Estimated by a model fitted to DFT

PaIr3(100) [Pm-3m] with a Nb(100) [Im-3m] overlayer was studied in ML-r²SCAN+rVV10, where its separation work equals 5.6 J m-2. WSi2(110) [I4/mmm] with a Sn(110) [I4_1/amd] overlayer was studied in ML-r²SCAN+rVV10, where its separation work equals 1.9 J m-2. Im-3m Mo(100) on P63/mmc BaAgSb(0001) was studied in ML-r²SCAN+rVV10 (remark: this method failed a lab check: work of separation), where its separation work equals 1.2 J m-2. Within ML-r²SCAN+rVV10, Y3Ge5(001) [Fdd2] with a LaMg2(100) [Fd-3m] overlayer is found to have a separation work of 2.2 J m-2. HgF2(110) [Fm-3m] with a VIr3(100) [Pm-3m] overlayer was studied in ML-r²SCAN+rVV10 (remark: this method failed a lab check: work of separation), where its separation work equals 3.4 J m-2. Pm-3n V3Sn(100) on Fm-3m ZrO2(110) was studied in ML-r²SCAN+rVV10 (remark: this method failed a lab check: work of separation), where its separation work equals 2.1 J m-2. P6/mmm TaB2(0001) on P-4m2 InGaAs2(100) [zincblende (110)] was studied in ML-r²SCAN+rVV10 (remark: this method failed a lab check: work of separation), where its separation work equals 2.8 J m-2. AuZn(110) [Pm-3m] with a Ti3SiC2(0001) [P6_3/mmc] overlayer was studied in ML-r²SCAN+rVV10, where its separation work equals 3.9 J m-2. Within ML-r²SCAN+rVV10, HoHg(110) [Pm-3m] with a Hf3Ge(100) [P4_2/n] overlayer is found to have a separation work of 2.8 J m-2. YIr2(111) [Fd-3m] with a PtGe2(101) [Pnnm] overlayer was studied in ML-r²SCAN+rVV10, where its separation work equals 3.2 J m-2. K(110) [Im-3m] with a TiRe(111) [Pm-3m] overlayer was studied in ML-r²SCAN+rVV10, where its separation work equals 1.2 J m-2. HoNiSb(110) [F-43m] with an Al2O3(100) [C2/m] overlayer was studied in ML-r²SCAN+rVV10, where its separation work equals 0.7 J m-2.